Estimated by a model fitted to DFT

Interstitial In diffusion in Si3N4 (P63/m) (β-phase, charge +3) was studied in surrogate HSE06, where its kinetic barrier to long-range diffusion equals 0.16 eV.
Within ML-estimated r2SCAN, Sc on Si moving with a neighbouring V_Si with charge -1 in SiC (4H) is found to have an activation energy for migration of 4.17 eV.
Cd on Ga's site next to interstitial Cl in wurtzite GaN (P63mc) was studied in ML-estimated HSE06, where its fixed-charge binding energy for Cd_Ga(-1) + Cl_i(0) → Cd_Ga–Cl_i(-1) equals 0.42 eV.
Within ML-HSE06, Ag on the Zr site next to a Sr atom occupying a Zr site in baddeleyite (ZrO2) (remark: shallow levels aren't counted) is found to have a -4/-5 charge-state transition energy above the VBM of 2.48 eV.
Within estimated HSE06, a single Nb atom replacing Si adjacent to As at a site normally held by O in alpha-quartz SiO2 is found to have an energy released by the reaction As_O(+3) + Nb_Si(+1) → As_O–Nb_Si(+4) of 0.09 eV.
Within ML-predicted HSE06, the Co_i-Mn_i complex in silicon is found to have an energy gain upon Co_i(+1) + Mn_i(0) → Co_i–Mn_i(+1) of 0.47 eV.
Within ML-HSE06, a complex of As on the Ge site and substitutional Te on the Ge sublattice in Ge-I is found to have a complex binding energy with E_F at mid-gap of -0.46 eV.
Substitutional arsenic on the tin sublattice paired with an yttrium atom occupying a tin site in rutile SnO2 (P42/mnm) was studied in surrogate HSE06 (remark: shallow levels aren't counted), where its transition level above valence band (+2/+1) equals 0.01 eV.